Calculated results with some random noise added

The Zn_Si–B_Si pair in diamond cubic elemental silicon was studied in approximate HSE06, where its Eb (B_Si′ + Zn_Si′ ⇌ (B_Si-Zn_Si)′′, isolated defects minus complex) equals -0.21 eV.

Within approximate HSE06, the V_Si–Sc_Si pair in 4H-carborundum (remark: Sc_Si–v_Si(0) can rearrange into a lower defect; the host may rearrange around Sc_Si–v_Si(0); Sc_Si–v_Si can rearrange into a lower defect; v_Si can rearrange into a lower defect) is found to have an Eb (Sc_Si^{×} + V_Si^{×} ⇌ (Sc_Si-V_Si)^{×}, isolated defects minus complex) of 1.07 eV.

Within approximate HSE06, W_i diffusion in aluminum(III) oxide (Al2O3) [C2/m, No. 12] (θ-phase, 2+ charge state, unpaired electrons: 2) is found to have a migration barrier Em in the [0 1 0] direction of 1.3 eV.

Si on Hf's site next to Zr on Hf's site in monoclinic HfO2 [P21/c] was studied in approximate HSE06, where its Eb (Fermi level at the host's own trapped hole's level, isolated defects minus complex) equals 0.26 eV.

Within approximate r²SCAN, Ge_i diffusion in gallium sesquioxide (Ga2O3) [C2/m, No. 12] (β-phase, 2+ charge state) is found to have a migration barrier Em in the [0 1 0] direction of 0.87 eV.

The O_N–Mg_Al pair in wurtzite aluminium nitride [P63mc, No. 186] was studied in approximate HSE06 (remark: at or just beyond a band edge in HSE06), where its (0/2-) CTL above the VBM equals 6.04 eV.

Ga on Zr's site next to Si on Zr's site in monoclinic ZrO2 [P21/c] was studied in approximate HSE06 (remark: the host may rearrange around Ga_Zr–Si_Zr(+1)), where its Eb (Ga_Zr^{×} + Si_Zr^{•} ⇌ (Ga_Zr-Si_Zr)^{•}, isolated defects minus complex) equals 1.01 eV.

Within approximate HSE06, the V_N–S_N pair in wurtzite gallium mononitride is found to have an Eb (S_N^{•} + V_N^{•} ⇌ (S_N-V_N)^{••}, isolated defects minus complex) of -0.41 eV.

Scandium-vacancy-assisted migration of scandium-site lanthanum in scandium sesquioxide (Sc2O3) [Ia-3, No. 206] (bixbyite, 3- charge state) was studied in approximate r²SCAN, where its E_mig for 3D diffusion equals 2.95 eV.

Within approximate HSE06, the Ti_Hf–La_Hf pair in hafnium zirconate (HfZrO4) [Pc, No. 7] (chemically ordered alloy) is found to have an Eb (neutral pair from neutral constituents, isolated defects minus complex) of 0.66 eV.